Estimated by a model fitted to DFT

When Nb3Pt (110) [Pm-3n] on a Bi12SiO20 (110) [I23] substrate is calculated with ML-estimated r²SCAN+rVV10 (remark: this method failed a lab check: work of separation), the interface separation energy is 3.35 J/m2.

When Pm-3m TaIr3(100) on P21/c LaTaO4(100) is calculated with ML-estimated r²SCAN+rVV10 (remark: this method failed a lab check: work of separation), the interface separation energy is 1.98 J/m2.

When KErS2 (10-14) [R-3m] on an AlSb (110) [F-43m] substrate is calculated with ML-estimated r²SCAN+rVV10, the interface separation energy is 0.58 J/m2.

When PaAs2 (001) [P4/nmm] on a CaMg2Sb2 (0001) [P-3m1] substrate is calculated with ML-estimated r²SCAN+rVV10 (remark: this method failed a lab check: work of separation), the interface separation energy is 0.83 J/m2.

When ZrC (100) [Fm-3m] on a CdCl2 (0001) [R-3m] substrate is calculated with ML-estimated r²SCAN+rVV10 (remark: this method failed a lab check: work of separation), the interface separation energy is 0.45 J/m2.

We ran ML-estimated r²SCAN+rVV10 on P213 RhSi(110) on F-43m GaN(110) (remark: this method failed a lab check: work of separation) and found that its interface separation energy is 2.87 J/m2.

When P6/mmm MgB2(10-11) on Fm-3m LaTe(100) is calculated with ML-estimated r²SCAN+rVV10, the interface separation energy is 1.64 J/m2.

When P4/mmm BaNb7O9(001) on P3121 BaZnO2(01-12) is calculated with ML-estimated r²SCAN+rVV10 (remark: this method failed a lab check: work of separation), the interface separation energy is 1.5 J/m2.

When TiSe (10-10) [P6_3/mmc] on a TmIn3 (110) [Pm-3m] substrate is calculated with ML-estimated r²SCAN+rVV10, the interface separation energy is 1.36 J/m2.

We ran ML-estimated r²SCAN+rVV10 on the interface between Au (111) and ZrSi (210) (remark: this method has passed no lab check, and failed one on pairs that react) and found that its work of interfacial separation per unit area is 2.52 J/m2.

When Pm-3m YPd3(111) on P4/nmm BaZrN2(001) is calculated with ML-estimated r²SCAN+rVV10 (remark: this method failed a lab check: work of separation), the interface separation energy is 1.15 J/m2.

When HfSi2 (021) [Cmcm] on a TiSi2 (001) [Cmcm] substrate is calculated with ML-estimated r²SCAN+rVV10, the interface separation energy is 2.21 J/m2.

We ran ML-estimated r²SCAN+rVV10 on P63/mmc Pt2Si3(10-10) on Fm-3m Ca(100) and found that its interface separation energy is 2.57 J/m2.

We ran ML-estimated r²SCAN+rVV10 on SrCaGe (001) [Pnma] on an YTaO4 (001) [P2/c] substrate and found that its interface separation energy is 0.96 J/m2.

We ran ML-estimated r²SCAN+rVV10 on ScS (100) [Fm-3m] on a HoHg (100) [Pm-3m] substrate and found that its interface separation energy is 1.87 J/m2.

We ran ML-estimated r²SCAN+rVV10 on MoO2 (10-1) [P2_1/c] on a Cu2SnTe3 (010) [Imm2] substrate and found that its interface separation energy is 0.3 J/m2.

We ran ML-estimated r²SCAN+rVV10 on Pcca BiGaO3(001) on Cmce BaSiN2(010) and found that its interface separation energy is 0.59 J/m2.

When TiH2 (101) [I4/mmm] on a Zr (10-11) [P6_3/mmc] substrate is calculated with ML-estimated r²SCAN+rVV10, the interface separation energy is 2.84 J/m2.

We ran ML-estimated r²SCAN+rVV10 on CrB (021) [Cmcm] on an YSi2 (10-11) [P6/mmm] substrate and found that its interface separation energy is 3.67 J/m2.

We ran ML-estimated r²SCAN+rVV10 on TaSe3 (001) [P2_1/m] on a ScPt3 (110) [Pm-3m] substrate and found that its interface separation energy is 2.12 J/m2.

When SiC (110) [F-43m] on a ZrCoBi (110) [F-43m] substrate is calculated with ML-estimated r²SCAN+rVV10, the interface separation energy is 3.08 J/m2.

We ran ML-estimated r²SCAN+rVV10 on Ni2Ge (001) [Pnma] on a KAlF4 (102) [P4/mbm] substrate (remark: this method failed a lab check: work of separation) and found that its interface separation energy is 0.38 J/m2.

When SmRh (110) [Pm-3m] on an YSF (0001) [P6_3/mmc] substrate is calculated with ML-estimated r²SCAN+rVV10 (remark: this method failed a lab check: work of separation), the interface separation energy is 1.21 J/m2.

We ran ML-estimated r²SCAN+rVV10 on FeCo (110) [Pm-3m] on a Hf (10-11) [P6_3/mmc] substrate and found that its interface separation energy is 4.53 J/m2.